ML-r2SCAN+rVV10 with HSE06 band edges gives Fm-3m Li2Te(110) on Fm-3m NaCl(100) a valence offset (film less substrate) of 3.39 eV.
ML-r2SCAN+rVV10 with HSE06 band edges predicts that I-4 ZnAl2Se4(001) on Fd-3m Ge(111) has a valence offset (film less substrate) of -1.73 eV.
ML-r2SCAN+rVV10 with HSE06 band edges gives hexagonal CdSe(10-10) on top of rhombohedral CuGaO2(01-12), lattice match 2 a valence offset (film less substrate) of -0.02 eV.
ML-r2SCAN+rVV10 with HSE06 band edges gives cubic NaF(100) on top of monoclinic Nb2O5(100), lattice match 2 a valence offset (film less substrate) of -1.48 eV.
ML-r2SCAN+rVV10 with HSE06 band edges gives cubic BaS(100) on top of orthorhombic BaTiO3(100) a valence offset (film less substrate) of 1.69 eV.
ML-r2SCAN+rVV10 with HSE06 band edges gives I41/amd HfSiO4(100) on R-3m B6P(0001) a valence offset (film less substrate) of -3.32 eV.
ML-r2SCAN+rVV10 with HSE06 band edges predicts that R-3m CuGaO2(11-20) on P-3m1 CaMg2Sb2(0001) has a valence offset (film less substrate) of -1.56 eV.
ML-r2SCAN+rVV10 with HSE06 band edges predicts that orthorhombic Ca2Si(100) on top of cubic MgRh2O4(111) has a valence offset (film less substrate) of 2.27 eV.
ML-r2SCAN+rVV10 with HSE06 band edges gives orthorhombic YAlO3(001) on top of cubic Dy2O3(110) (remark: 4f levels left out) a valence offset (film less substrate) of -0.25 eV.
ML-r2SCAN+rVV10 with HSE06 band edges gives R-3c RhF3(11-20) on P2/c InNbO4(010) a valence offset (film less substrate) of 0.52 eV.
ML-r2SCAN+rVV10 with HSE06 band edges predicts that Pnma Sr3GeO(010) on Pca21 ZrO2(100) has a valence offset (film less substrate) of 4.92 eV.
ML-r2SCAN+rVV10 with HSE06 band edges gives zinc-blende ZnTe(110) on top of pyrochlore Ca2Ta2O7(110) a valence offset (film less substrate) of 1.64 eV.
ML-r2SCAN+rVV10 with HSE06 band edges predicts that trigonal Tm2O2S(0001) on top of trigonal MgAl2C2(0001), lattice match 2 (remark: 4f levels left out) has a valence offset (film less substrate) of -2.40 eV.
ML-r2SCAN+rVV10 with HSE06 band edges gives wurtz-stannite Cu2ZnSiS4(010) on top of hexagonal Sc2O2S(0001) a valence offset (film less substrate) of 0.50 eV.
ML-r2SCAN+rVV10 with HSE06 band edges predicts that cubic RbCl(100) on top of trigonal CaCd2As2(0001) has a valence offset (film less substrate) of -4.01 eV.
ML-r2SCAN+rVV10 with HSE06 band edges predicts that TiO2(100) (P4_2/mnm) on top of tetragonal ZnSnAs2(110) has a valence offset (film less substrate) of -2.78 eV.
ML-r2SCAN+rVV10 with HSE06 band edges gives Fm-3m NaCl(110) on P4/nmm SrTiN2(001) a valence offset (film less substrate) of -3.55 eV.
ML-r2SCAN+rVV10 with HSE06 band edges predicts that SiO2(001) (I-42d) on top of monoclinic As2Te3(001) has a valence offset (film less substrate) of -4.23 eV.
ML-r2SCAN+rVV10 with HSE06 band edges predicts that hexagonal CdS(11-20) on top of tetragonal CuInSe2(110) has a valence offset (film less substrate) of -1.17 eV.
ML-r2SCAN+rVV10 with HSE06 band edges gives spinel ZnRh2O4(111) on top of rhombohedral CrGeTe3(0001) a valence offset (film less substrate) of -0.88 eV.
ML-r2SCAN+rVV10 with HSE06 band edges gives Pa-3 SrN2O6(100) on F-43m GaAs(111)A, fit 2 a valence offset (film less substrate) of -4.83 eV.
ML-r2SCAN+rVV10 with HSE06 band edges predicts that columbite MgNb2O6(100) on top of hexagonal GaN(11-20) has a valence offset (film less substrate) of -2.01 eV.
ML-r2SCAN+rVV10 with HSE06 band edges predicts that orthorhombic Ag2SeO4(111) on top of zircon-type ZrSiO4(100) has a valence offset (film less substrate) of 0.97 eV.
ML-r2SCAN+rVV10 with HSE06 band edges predicts that orthorhombic MoO3(100) on top of cubic BaO(100) has a valence offset (film less substrate) of -2.04 eV.